ML estimates for real and hypothetical materials (not calculations).

Formula	Symmetry	Theory	Electronic permittivity
Cs3F6Ga	P1	ML-HSE06	2.16